Q: What does ML-r2SCAN+rVV10 give for C2H12Cl2N8O10Sr (space group P-1)?
A: The mean electron mass is 1.83 electron masses.

Q: What does ML-DFT (r2SCAN) give for FrGa(SO4)2 (space group P-3)?
A: The mean electron mass is 0.59 electron masses.

Q: What does ML-DFT (r2SCAN) give for Zn4Ta2O9 (space group C2/c)?
A: The mean electron mass is 0.66 electron masses.

Q: What does ML-r2SCAN+rVV10 give for C10H16Ag2Cl4N4 (space group P2_1/c)?
A: The mean electron mass is 3.6 electron masses.

Task: estimate the ML-r2SCAN+U+rVV10 result for Co3U2O8 (space group Pnnm).
Answer: mean electron mass 11.3 electron masses

Task: estimate the ML-r2SCAN+rVV10 result for Ra3P2O2S6 (space group P-3m1).
Answer: mean electron mass 0.49 electron masses

Task: estimate the ML-DFT (r2SCAN) result for TmOBr (space group P4/nmm).
Answer: mean electron mass 0.83 electron masses

Task: estimate the ML-r2SCAN, without spin-orbit coupling, over all directions result for AgGe2AsS6 (space group C2/c).
Answer: mean electron mass 0.81 electron masses